Estimated by a model fitted to DFT

orthorhombic Si2N2O, complex of a P_O substitution and substitutional rhenium on the silicon sublattice by estimated HSE06 (remark: shallow levels aren't counted) => transition level below conduction band (+3/+2) 6.46 eV
monoclinic HfO2 (P21/c), interstitial Na next to interstitial Na by surrogate HSE06 (remark: shallow levels aren't counted) => distance of the +2/0 level below the conduction band 0.53 eV